# Predictions of a model fitted to DFT for materials that may not exist

According to ML-r²SCAN with hybrid band edges, the Y0.7Ti0.3O1.2N0.3/4H-SiC interface (remark: a learned potential made the glass; this method failed a lab check) has a conduction band lineup (insulator measured from the semiconductor) of -0.20 eV.

According to ML-r2SCAN meta-GGA, a neutral V_Te center in Ca5Se4Te in Immm, No. 71 (Te-rich) has a ΔE_f of 4.37 eV.

At the ML-r2SCAN meta-GGA level, Sc3RhAg2 intermetallic in P4/mmm, No. 123 shows a K_0 of 102 GPa.

According to ML-r²SCAN+U, Cs4FeMo3O12 (cesium iron molybdenum oxide) in Cc, No. 9 has a heat of formation of -2.13 eV atom⁻¹.

At the ML-r²SCAN+rVV10 level, In2GeSe(010) surface in Pmn2_1, No. 31 shows a VBM depth below vacuum of 4.80 eV.

According to ML-r2SCAN meta-GGA, a-In-Sn-W-Mg-O (cation ratio In:Sn:W:Mg = 69:16:10:5) (remark: a learned potential made the glass) has an ε(0) of 16.5.

At the ML-r2SCAN meta-GGA level, Li in the Au matrix (T = 700 K) shows a segregation free energy at grain boundaries (ΔF_seg) of -0.08 eV.

According to ML-r2SCAN meta-GGA, ZnS2O7 in P2_1/c, No. 14 has an effective mass of electrons of 0.60 m0.